Machine-learning estimates (not first-principles results):

In4AsTe3(110) slab in Pm-3m
functional: ML-DFT (r2SCAN)
surface energy: 0.3 J/m²

TcSi/amorphous HfO2 interface
functional: ML-DFT (r2SCAN)
remark: a learned potential made the glass
unrelaxed work of separation: 1.5 J/m²

HfPd4Al5(001) slab in P4/mmm
functional: ML-DFT (PBEsol)
surface energy: 1.8 J/m²

MgTi3Al11Ga4Rh4 in Fm-3m
functional: ML-DFT (r2SCAN)
formation energy: -0.6 eV per atom

NbRu6Al5(010) slab in Cmmm
functional: ML-RPBE
adsorption energy of C by RPBE: 1.6 eV

MnPtAu in Imm2
functional: ML-DFT (r2SCAN)
shear modulus: 56 GPa

Cu5Au6Al in P2/m
functional: ML-DFT (r2SCAN)
formation energy: -0.1 eV per atom

amorphous SiO2/HfO2 with an oxide layer of 75% Ce and 25% Y
functional: ML-DFT (r2SCAN)
remark: a learned potential made the glass; this method failed a lab check; the HfO2 is largely crystalline
threshold shift: -0.46 V

Sr4GeN4 in C2/c
functional: ML-DFT (r2SCAN)
remark: without LO-TO splitting
highest zone-center phonon frequency: 636 cm⁻¹

Cs3NaW2S8(10-11) slab in P-3m1, from the bulk band edges
functional: ML-hybrid DFT (HSE06)
ionization potential: 5.6 eV

SrHfVBr9 in P-1
functional: ML-r2SCAN+rVV10
mean electron effective mass: 12 electron masses

Sn2As2O5 in P21/c
functional: ML-GW (G₀W₀@r2SCAN)
estimated band gap: 3.9 eV

FeSbPd3Pt4 in I4/mcm
functional: ML-DFT (r2SCAN)
plasma frequency: 3.7 eV

pyrochlore La2Zr2O7(110)/hexagonal WS2(0001) junction
functional: ML-r2SCAN+rVV10 with HSE06 band edges
valence offset (film less substrate): -1.1 eV

AgCPH2O2 in P212121
functional: ML-DFT (r2SCAN)
mean electron effective mass: 1.4 electron masses

HoNiIn4(011) slab in Cmcm
functional: an ML model of the study of adsorption in HSE06 (starting from r2SCAN's structures)
adsorption energy of H by HSE06: -0.4 eV

Po4SeS in P63mc
functional: ML-r2SCAN and r2SCAN+rVV10
electronic permittivity: 24

Ca2Ni2Mo3WO16 in P21/c
functional: ML-r2SCAN+U
estimated band gap: 3.5 eV

Ba3La4O9 in R3, Au interstitial defect
functional: an ML model of the study of a defect (r2SCAN, against HSE06's band edges)
remark: further charges may be stable
defect's formation energy in mid-gap, under the growth that favours it: 2.3 eV

Cu(111) bonded to corundum-type In2O3(0001)
functional: ML-r2SCAN+rVV10
remark: this method failed a lab check
work of separation: 1.3 J/m²

δ-NbN(100)/cubic LiBr(100) interface
functional: ML-r2SCAN+rVV10
remark: this method failed a lab check
work of separation: 0.5 J/m²

Sc2WN4 in Fd-3m
functional: ML-HSE06 with spin-orbit coupling where it matters, averaged at 300 K, over all directions
mean hole mass in HSE06: 0.7 mₑ

Li4ThZr2Ge5 in P-43m
functional: ML-DFT (r2SCAN)
bulk modulus: 73 GPa

BaSb2Se4 in P-1, neutral Se vacancy, Se-rich
functional: ML-r2SCAN+rVV10
formation energy: 1.4 eV